Estimated by a model fitted to DFT

{"compound": "baddeleyite-type HfO2", "system": "(Cr_i + S_O) complex", "method": "ML-HSE06", "Eb (energy cost of separating the pair) for neutral defects [eV]": 0.62}